Every entry in this file is a machine-learned estimate of what the listed functional would return, not a calculated or measured result. Some random noise has been added.

At the ML-r2SCAN+rVV10 level, the relaxed film-substrate work of separation for CuZn(110) on Ni2Si(210) (Co2Si structure) with B at a coverage of 1/3 ML where the two meet (remark: this method has passed no lab check, and failed one on pairs that react) is 3.0 J/m2.
In the ML-r2SCAN+rVV10 description of the Ag(111)/TaN-ended Ta2N(-12-11) (ε-Fe2N structure) stack with Cl at 0.60 monolayer coverage between the layers (remark: this method has passed no lab check, and failed one on pairs that react), the relaxed work of separation is about 0.42 J/m².
The predicted interfacial work of separation for ReB2(11-20) (rhenium diboride structure) coated with NiAl(110), with O at 0.83 monolayer coverage at the boundary (remark: not checked against measurements), using ML-r2SCAN, is about 1.5 J/m2.
If you need the interfacial work of separation for Sn(100) on TaN(10-10) (tungsten carbide structure) with an amount of Cr equivalent to 1/2 ML trapped beneath the film (remark: this method has passed no lab check, and failed one on pairs that react), ML-r2SCAN+rVV10 gives 2.2 J/m².
The short answer is that the ML-r2SCAN+rVV10 relaxed adhesion energy (work per area to split the interface, minimized over which surface keeps the impurity) for a film of TiN(001) on Al-ended 211 MAX-type V2AlC(0001) with an amount of Cl equivalent to 0.45 ML at the interface (remark: this method has passed no lab check, and failed one on pairs that react) is about 0.9 J/m².
The predicted relaxed film-substrate work of separation for Mo(110)/Sr-ended orthorhombic perovskite-type SrHfO3(010) with 6.0e14 C atoms per square centimetre between film and substrate (remark: not checked against measurements), using ML-r2SCAN, is 0.4 J/m2.
